Surrogate-model predictions

estimated r2SCAN+rVV10 run on hexagonal ScB2(10-11)/trigonal CdAs2O6(10-10) interface (remark: this method failed a lab check: work of separation) finished: work of separation per unit area = 4.2 J/m^2